At the ML-r²SCAN level, Hf2IrRu2Sb (C2) shows a mean electron mass of 0.58 electron masses.